Surrogate-model predictions

rhombohedral perovskite LaAlO3, beryllium on the lanthanum site next to a V_La vacancy; ML-estimated HSE06; binding energy (attraction positive) for Be_La(-1) + v_La(-3) → Be_La–v_La(-4) -0.07 eV
zinc-blende SiC, Au_Si-Ba_Si complex; ML-predicted HSE06; energy gain upon Au_Si(0) + Ba_Si(+1) → Au_Si–Ba_Si(+1) 0.95 eV
C-type Sc2O3, interstitial C atom next to an extra Co atom between lattice sites; ML-HSE06; complex binding energy for total charge +2 0.34 eV
Hf0.5Zr0.5O2 in hafnia's polar orthorhombic form, with Hf and Zr in alternate (001) planes, substitutional F on the O site as a nearest neighbour of Mn on the Hf sublattice; surrogate HSE06; binding energy of the complex formed via F_O(+1) + Mn_Hf(-1) → F_O–Mn_Hf(0) 0.4 eV
germanium, Si_Ge-Na_i pair; ML-predicted HSE06; energy released by the reaction Si_Ge(0) + Na_i(+1) → Si_Ge–Na_i(+1) -0.01 eV
InGaZnO4 in P2/m, F occupying one O site directly beside Sr at a site normally held by Zn, an ordered alloy; ML-estimated HSE06; binding energy evaluated at mid-gap 0.28 eV
quartz-type GeO2, S_O-S_O pair; surrogate HSE06; stabilization energy of the pair in S_O(0) + S_O(0) → S_O–S_O(0) 0.17 eV
cubic diamond (C), 1NN complex of Si occupying one C site with a single C interstitial; ML-HSE06; energy gain upon Si_C(0) + C_i(-2) → Si_C–C_i(-2) 2.79 eV
β-Si3N4, P on Si's site next to Zr on Si's site; ML-predicted HSE06; binding energy when E_F lies at mid-gap 0.28 eV
alpha-Al2O3 in R-3c, complex of a single O interstitial and one F atom in place of a host O atom at nearest-neighbour separation; surrogate HSE06; neutral-state association energy 4.56 eV
zircon (ZrSiO4), one F atom in an interstitial position directly beside Li occupying one Zr site; ML-predicted HSE06; neutral-state association energy 2 eV
zinc-blende ZnSe, complex of nitrogen on the selenium site and a manganese interstitial; ML-HSE06; binding energy (positive if they attract) (N_Se(-1) + Mn_i(+3) → N_Se–Mn_i(+2)) 1.93 eV
polar orthorhombic HfO2, tungsten on the hafnium site paired with a Ni_i interstitial; surrogate HSE06; Fermi-level-dependent binding energy at the host's own trapped hole's level -1.72 eV
wurtzite ZnO, Sn on the Zn sublattice paired with the N-on-O substitution at nearest-neighbour distance; estimated HSE06; binding energy (attraction positive) for N_O(-1) + Sn_Zn(+2) → N_O–Sn_Zn(+1) 1.81 eV
C-type Y2O3, Ga on Y's site next to Zn on Y's site; ML-HSE06; reaction energy gain for Ga_Y(-2) + Zn_Y(-1) → Ga_Y–Zn_Y(-3) 0 eV
bixbyite In2O3 in Ia-3, interstitial Cu next to interstitial Na; ML-HSE06; binding energy evaluated at the conduction band's bottom -0.12 eV
beta-Ga2O3 in C2/m, 1NN complex of interstitial Cl with Mg at a site normally held by Ga; surrogate HSE06; binding energy (positive if they attract) (between neutral defects) 2.91 eV
alpha-GaN, nearest-neighbor pair of Hf in place of one Ga atom and an Al_Ga substitution; estimated HSE06; complex binding energy for total charge +1 0.02 eV
monoclinic ZrO2, lanthanum in place of one zirconium atom beside an arsenic atom occupying a zirconium site; surrogate HSE06; E_B (neutral) 3.41 eV
hexagonal La2O3 in P-3m1, 1NN complex of Ti at a site normally held by La with the Al_La substitutional defect; ML-estimated HSE06; stabilization energy of the pair in Al_La(0) + Ti_La(-1) → Al_La–Ti_La(-1) 0.22 eV
zinc-blende InP, V_In-Cr_i pair; ML-predicted HSE06; binding energy associated with v_In(0) + Cr_i(+1) → v_In–Cr_i(+1) 1.87 eV
diamond cubic Si, complex of Pd replacing a Si atom and a Cl_i interstitial; surrogate HSE06; Fermi-level-dependent binding energy at the valence band's top 0.57 eV
zinc-blende GaAs in F-43m, selenium replacing an arsenic atom next to a chlorine interstitial; estimated HSE06; charge-conserving binding energy for Se_As(+1) + Cl_i(+1) → Se_As–Cl_i(+2) -0.15 eV
α-quartz SiO2, one Ca atom in place of a host Si atom with C at a site normally held by O as its nearest neighbour; ML-predicted HSE06; binding energy (positive if they attract) (C_O(-1) + Ca_Si(-2) → C_O–Ca_Si(-3)) -1.5 eV